# A fitted model's guesses for possibly hypothetical materials (not calculations)

When Al5Tl6Ga5O24 (Cm) is calculated with ML-r2SCAN meta-GGA, the clamped-ion permittivity ε∞ computed with the r2SCAN functional is 4.55.

When AgSnSbSe3 (P21/m) is calculated with ML-r2SCAN+rVV10, the hole effective mass mh* is 0.41 m₀.

When a cubic CdSe(100)/cubic Dy2O3(110) junction is calculated with ML-r2SCAN+rVV10 with HSE06 band edges (remark: 4f levels left out), the valence band offset (CdSe relative to Dy2O3) is 1.61 eV.

When Mg2InGa2Cu3Si (P-6m2) is calculated with ML-r2SCAN meta-GGA, the estimated VBM–CBM gap is 0.00 eV.

When Y6Co2Bi (Immm) is calculated with ML-r2SCAN meta-GGA, the E_f is -0.27 eV atom⁻¹.

When Cu2MnHfS4 (C2/c) (at 300 K) is calculated with ML-r2SCAN+rVV10, the lattice thermal conductivity κl in the absence of isotopic disorder is 1.52 W m⁻¹ K⁻¹.

We ran ML-r2SCAN on a learned potential's paths on Sr migration by the interstitial mechanism in Sr9Nb6Cu6Pd4 (Cm) (path: the easiest) and found that its migration energy barrier is 0.44 eV.

When Al2V8CdSn2 (R-3m) is calculated with ML-r2SCAN meta-GGA, the elastic shear modulus is 58 GPa.

When Sr3Cu2O4F2 (I4/mmm) is calculated with ML-r2SCAN meta-GGA (remark: without LO-TO splitting), the highest phonon wavenumber at q = 0 (without LO–TO splitting) is 563 cm-1.

When CsBaBiF6 (Cc) is calculated with ML-r2SCAN+U, the elastic shear modulus is 15.9 GPa.

We ran ML-r2SCAN meta-GGA on Dy2MgGe2(221) surface (P4/mbm) and found that its work function φ is 3.65 eV.

We ran ML-r2SCAN+rVV10 on NaGa2I3 (R-3m) and found that its average electron effective mass is 0.36 m₀.